A fitted model's guesses for possibly hypothetical materials (not calculations):

[ML-DD-RSH-CAM] LaDyO2Cl2 in P21/m, monoclinic, carbon substituting for oxygen (remark: further charges may be stable; 4f levels left out): (0/+1) charge transition level above the VBM = 4.15 eV
[ML-HSE06 hybrid DFT] NiTiTeO6 in P42nm, tetragonal, titanium-on-tellurium antisite (remark: further charges may be stable): (0/+1) charge transition level above the VBM = 0.61 eV
[ML-HSE06 hybrid DFT] Ag3P11 in Cm, monoclinic, interstitial silver (remark: further charges may be stable): (0/+1) charge transition level above the VBM = 1.26 eV
[ML-r²SCAN with HSE06 band edges] Fe6WO12 in R-3, rhombohedral, tungsten-on-iron antisite (remark: further charges may be stable): (0/+1) charge transition level above the VBM = 2.97 eV